Neural-network predictions (not first-principles results):

ML-DFT (r2SCAN) gives monoclinic CsRbC4N6 in C2/c, No. 15 a zero point energy of 105 meV/atom.
ML-DFT (r2SCAN) predicts that tetragonal PdRhTlGa in I41/amd, No. 141 has a zero point energy of 22 meV/atom.
ML-DFT (r2SCAN) predicts that tetragonal Sc3Sb in I-4, No. 82 has a zero point energy of 30 meV/atom.
ML-r2SCAN+U gives tetragonal CaNi14MnO16 in P4/mmm, No. 123 a zero point energy of 60 meV/atom.
ML-DFT (r2SCAN) predicts that monoclinic ScAl3Mo2O12 in C2/c, No. 15 has a zero point energy of 81 meV/atom.
ML-DFT (r2SCAN) predicts that rhombohedral SrAgF2 in R-3m, No. 166 has a zero point energy of 31 meV/atom.
ML-r2SCAN+rVV10 gives tetragonal AgBe2InTe4 in I-42m, No. 121 a zero point energy of 33 meV/atom.
ML-DFT (r2SCAN) predicts that rhombohedral NaBiTeS in R3m, No. 160 has a zero point energy of 22 meV/atom.
ML-r2SCAN+rVV10 predicts that trigonal FeOBr in P312, No. 149 has a zero point energy of 48 meV/atom.
ML-DFT (r2SCAN) gives orthorhombic Ni3Pt7Rh6 in Cmc21, No. 36 a zero point energy of 28 meV/atom.
ML-DFT (r2SCAN) predicts that cubic Lu6GeO12 in Pn-3m, No. 224 has a zero point energy of 60 meV/atom.
ML-DFT (r2SCAN) gives orthorhombic Ca2HgP2 in Cmc21, No. 36 a zero point energy of 32 meV/atom.